A fitted model's guesses for known or invented materials.

- a-Pb–W–Te–O (13.6 at.% Pb, 11.6 at.% W, 8.8 at.% Te and 66 at.% O): ML-r2SCAN (remark: a learned potential made the glass) zero-frequency dielectric constant 19.9